A fitted model's guesses for materials that may not exist:

With ML-hybrid DFT (HSE06), we obtain for P on Ga's site in GaInP2 [I-42d] (remark: further charges may be stable) a (+1/0) thermodynamic transition level above the valence band edge of 1.2 eV. With ML-r²SCAN+rVV10, we obtain for a-Ta0.35Zr0.36La0.29O2.03 (remark: a learned potential made the glass) a modulus of elasticity of 103 GPa. With ML-r²SCAN+rVV10, we obtain for a-ZrYAlOxNy (Zr:Y:Al = 80:13:7, O:N = 36:64) (remark: a learned potential made the glass) a mass density ρm of 5.4 g/cc. Calculations on Mg6Pt3Ga [P21/m, #11] with ML-DFT (r2SCAN) yield an E_f of -0.6 eV/atom. Calculations on the (100) surface of Mg8Ni3Cu2O13 [P-1] with ML-r²SCAN+U yield an ionization potential of 4.8 eV. Calculations on the Al7WSi16(114) surface [I4/mmm, #139] with ML-RPBE yield a CO adsorption energy using the revised PBE functional of Hammer, Hansen and Nørskov of -1.2 eV. Calculations on Si (111) covered by EuSi2, with In segregated at the interface with ML-r²SCAN with HSE06 band edges (remark: this method failed a lab check) yield an electron Schottky barrier of 0.6 eV. With ML-r²SCAN+rVV10, we obtain for monolayer GaTe on Sb(0001) an unrelaxed separation energy per unit area of 0.2 J/m^2.